C18H32N8O2 (space group P-1) | ML-HSE06 | estimated bandgap 4.95 eV
monoclinic C₁₀H₈BrB (space group P2₁/c, monoclinic) | ML-HSE06 | estimated bandgap 3.85 eV
Sr3Ga3Sn2TaO14 (space group P321) | ML-G0W0 with spin-orbit coupling | estimated bandgap 5.62 eV
rhombohedral TlSI (space group R3m, rhombohedral) | ML-HSE06 | estimated bandgap 1.53 eV
rhombohedral NaSr₃SbO₆ (space group R3̄c, rhombohedral) | ML-HSE06 | estimated bandgap 4.80 eV
orthorhombic La₂ThTe₅ (space group Pnma, orthorhombic) | ML-HSE06 | estimated bandgap 1.08 eV
rhombohedral Ag₃AlF₈ (space group R3̄m, rhombohedral) | ML-HSE06 | estimated bandgap 0.00 eV
tetragonal HgGa₂SiAs₄ (space group I4̄2m, tetragonal) | an ML model of an optimally tuned hybrid with spin-orbit coupling | estimated bandgap 0.93 eV
CaScAgTe3 (space group Cmcm) | ML-HSE06 | estimated bandgap 1.03 eV
RbNiMnS3 (space group Cmcm) | ML-HSE06 | estimated bandgap 0.00 eV
trigonal CaBi₅ (space group P3̄m1, trigonal) | ML-HSE06 | estimated bandgap 0.00 eV
monoclinic Cu₂Sb₃As₃O₁₆ (space group P2₁/m, monoclinic) | ML-HSE06 | estimated bandgap 0.89 eV